## La6Au2ON (P21/c)
ML-r²SCAN+rVV10 results
highest plasma frequency: 2.2 eV

## Hf<sub>2</sub>Pd<sub>2</sub>In intermetallic (Immm, no. 71)
ML-DFT-r2SCAN results
highest plasma frequency: 5.0 eV